Learned estimates of DFT results for known or invented materials:

Formula & Symmetry & System & Functional & Remark & Result \\
\hline
triclinic Ag2 Ba1 S3 Se1 Sn1 & P1 & N$_\text{Se}$ center & ML-r2SCAN+rVV10 with HSE06 band edges & further charges may be stable & E(0/-1) - E$_{VBM}$ 0.00 eV \\
orthorhombic Be1 Se2 Zn1 & Pna2$_1$ & - & ML-HSE06 with spin-orbit coupling where it matters, averaged at 300 K, over all directions & - & direction-averaged hole mass from HSE06 0.71 m₀ \\
amorphous Sr60Ge21Cs19 oxide & - & - & ML-r2SCAN+rVV10 & a learned potential made the glass & elastic modulus (E) 47.1 GPa \\
Nb2Si & R3m & - & ML-r2SCAN & - & estimated band gap 0.00 eV \\
rhombohedral Hf1 N1 O1 Tc1 & R3m & - & ML-HSE06 & - & estimated band gap 0.00 eV \\
non-crystalline (SiO$_2$)$_{0.726}$(Al$_2$O$_3$)$_{0.223}$(La$_2$O$_3$)$_{0.051}$ & - & - & ML-r2SCAN & a learned potential made the glass & estimated E$_g$ including tail states 4.32 eV \\
rhombohedral Mg1 O6 Pt1 Sr3 & R$\bar{3}$c & Te$_\text{O}$ center & ML-r2SCAN with HSE06 band edges & further charges may be stable & E(+1/0) - E$_{VBM}$ 1.24 eV \\
hexagonal Ca9 Ge5 & P6$_3$/m & In$_\text{Ca}$ center, Δμ at the growth limit of lowest defect ΔH$_f$ & ML-r2SCAN with HSE06 band edges & further charges may be stable & defect formation energy E^f for a mid-gap Fermi level 0.67 eV \\